Neural-network predictions for materials that may not exist:

M′-samarium tantalate / ML-r²SCAN+U / hole eff. mass 2.25 m0
Ag2BeSnSe2S2 (C2) / ML-DFT (r2SCAN) / electronic contribution to the dielectric constant from r2SCAN 7.50
B7 Ca3 H1 O24 Si5 (#1) / ML-hybrid DFT (HSE06) / estimated bandgap energy 7.49 eV
Ac3 Se2 Sn1 (#15) / ML-r²SCAN+rVV10 / ΔEf -1.80 eV/atom